{"compound": "Ta₆RhLa", "space_group": "R3̄m, No. 166", "method": "ML-r2SCAN meta-GGA", "reflectance (dip in reflectance) [%]": 53.1}
{"compound": "Cu6GeSn", "space_group": "P4/mmm", "method": "ML-r2SCAN meta-GGA", "reflectance (633 nm) [%]": 76.0}